To the reader: each result here is what a machine-learned model estimates the named functional would give, not a calculation or measurement. Some random noise has been added.

With ML-HSE06, the binding energy of the complex (> 0 is attractive) for neutral defects for O on the Si site adjacent to a S interstitial (O_Si–S_i) in zinc-blende Si0.5Ge0.5 (F-43m, cubic, ordered alloy) is 2.53 eV.
The complex binding energy for neutral defects (> 0 is attractive) for the complex formed by a chlorine interstitial and tellurium at a substitutional site in diamond cubic elemental silicon, according to ML-HSE06, is 0.3 eV.
The ML-HSE06 functional places the interstitial-to-cluster binding energy for Si (silicon) containing the C_i defect attached to a vacant site bordered by four Te in substitutional positions (remark: all defects neutral) at 0.9 eV.
With ML-HSE06, the E_bind (neutral defects, positive means attraction) for an Au_Ge-Pt_Si pair in zinc-blende SiGe (an ordered alloy) is about 0.17 eV.
The short answer is that the ML-HSE06 neutral-interstitial binding energy for the manganese interstitial added to a monovacancy with two Mg substituted in its first shell in silicon is 2.3 eV.
The ML-HSE06 value of the overall cluster binding energy (all species neutral, positive when more stable than the fully separated parts) for the Bi2Sn2V complex in diamond-cubic Ge (Fd-3m) is 4.2 eV.
We consider Na_Si-Ga_Si in zinc-blende SiGe (F-43m, No. 216, ordered alloy), for which the ML-HSE06 binding energy (positive if they attract) (between neutral defects) is 0.64 eV.
The ML-HSE06 data give the Eb (energy cost of separating the pair) for neutral defects for a Sn–Na defect pair (Sn(Si)–Na(Ge)) in zincblende SiGe (alloy with ordered site occupancy) as 1.1 eV.
ML-HSE06 pair binding energy for neutral pair from neutral constituents (positive if bound) for the Mn interstitial neighboring substitutional Zn (Mn_i–Zn_Ge) in Ge: 2.1 eV.
Next is the C_Si-Au_Ge associate in zincblende SiGe (No. 216, ordered alloy structure), where ML-HSE06 puts the pairing energy (neutral defects, positive if bound) at 0.05 eV.
In this work, the incremental interstitial binding energy for the cobalt interstitial bound to the Al3V cluster in diamond cubic Si (Fd-3m) (remark: all defects neutral) at the ML-HSE06 level is 2.11 eV.
